Formula; Space group; Theory; Largest piezoelectric shear constant d [pC/N]
ordered In0.2Ga0.8As; Imm2; ML-r²SCAN+rVV10 and r²SCAN; 3.4
ordered Hg0.5Cd0.5Se; R3m; ML-r²SCAN+rVV10 and r²SCAN; 15.9